* amorphous In$_{2}$O$_{3}$-GeO$_{2}$-ZnO (molar ratio 47.1:35.3:17.6): ML-r²SCAN (remark: a learned potential made the glass) static dielectric constant 14
* BaSO$_{4}$(100)/Pd(111) interface: ML-r²SCAN+rVV10 with HSE06 band edges electron barrier 4.0 eV
* amorphous Fe$_{53}$B$_{42}$P$_{5}$: ML-r²SCAN (remark: a learned potential made the glass) formation energy 0.0 eV/atom
* TaRh5Zn4 in P4/mmm, (210) surface: ML-RPBE adsorption energy of N by RPBE -0.7 eV
* monoclinic Y$_{6}$B$_{5}$ in C2/m, (100) facet: ML-r²SCAN work function 3.3 eV
* hexagonal Rb$_{2}$SiF$_{6}$ in P6$_{3}$mc: ML-r²SCAN+U electron effective mass 0.5 electron masses
* K2CdSnO4 in I-4: ML-r²SCAN estimated band gap 2.2 eV
* CsHgBr3 in P1: ML-r²SCAN and r²SCAN+rVV10 static dielectric constant 10
* tetragonal HgGa$_{2}$SiP$_{4}$ in I-42m, (102) facet: ML-RPBE adsorption energy of N by RPBE 0.7 eV
* crystalline MoW on amorphous ZrO2 with 4.5 O/nm² between them: ML-r²SCAN (remark: a learned potential made the glass) unrelaxed work of separation 3.2 J/m²
* orthorhombic ordered MgTe$_{0.75}$S$_{0.25}$ in Pmn2$_{1}$: ML-r²SCAN and r²SCAN+rVV10 electronic permittivity 4.8
* monoclinic Rh$_{2}$ZnSiC$_{2}$S$_{2}$ in C2: ML-r²SCAN+rVV10 shear modulus 57 GPa
* H6C2BrClF2 in C2/m: ML-HSE06 estimated band gap 5.9 eV
* monoclinic Sn(OH)Cl in C2/m: ML-r²SCAN+rVV10 hole mass 1.1 m_e
* monoclinic In$_{2}$ZnSn$_{8}$ in C2/m: ML-r²SCAN plasma frequency 6.4 eV
* NbRhAs in Pnma, Rh and Nb on each other's sites, charge: 0: ML-r²SCAN energy to exchange two nearby atoms 1.6 eV
* hexagonal Ta$_{4}$GaC$_{3}$ in P6$_{3}$/mmc: ML-r²SCAN (remark: without LO-TO splitting) highest zone-center phonon 677 cm⁻¹
* monolayer arsenene on Tl(10-10): ML-r²SCAN+rVV10 unrelaxed work of separation 0.4 J/m²
* tetragonal K$_{3}$MoO$_{5}$ in I4/m: ML-r²SCAN electronic permittivity 2.6
* monoclinic SiF$_{4}$ in C2/c, (11-1) facet: ML-r²SCAN+rVV10 ionization energy 10.3 eV
* tetragonal Ga$_{4}$Cu$_{9}$Se$_{14}$ in P-4b2: ML-r²SCAN+rVV10 bulk modulus 72 GPa
* Ir(110)/Sr$_{3}$P$_{2}$O$_{8}$(0001) contact: ML-r²SCAN+rVV10 with HSE06 band edges (remark: this method failed a lab check) electron barrier 3.8 eV
* Co$_{3}$Os deposited on amorphous HfO$_{2}$: ML-r²SCAN (remark: a learned potential made the glass) unrelaxed work of separation 2.2 J/m²
* tetragonal PbPO$_{4}$ in I4$_{1}$/a, (121) facet: ML-r²SCAN surface energy 0.4 J/m²